Estimated by a model fitted to DFT

TaN(10-11) (P-6m2) covered by FeSi-type PdGa(110) by estimated r2SCAN+rVV10 → work of separation 3.7 J/m²